Learned estimates of DFT results for possibly hypothetical materials (not simulated directly):

We ran an ML model of the study of adsorption in HSE06+D4 (starting from r2SCAN's structures) on a (001)-oriented BaMo$_{6}$Sc$_{6}$Mg$_{4}$GeC$_{9}$ surface [P1, No. 1] and found that its ΔE$_{ads}$ of C (HSE06-D4) is 3.34 eV. We ran ML-r2SCAN with HSE06 band edges on Al at the Ti position (AlTi) in TiMg$_{6}$O$_{8}$ [Fm$\bar{3}$m, No. 225] (Δμ at the growth limit of lowest defect ΔH$_{f}$) (remark: further charges may be stable) and found that its energy of defect formation with the Fermi level at the gap centre is 0.03 eV.